Ba2Zn4AlAs3 (P-4m2, #115) by ML-r2SCAN -> plasma frequency ωp 4.00 eV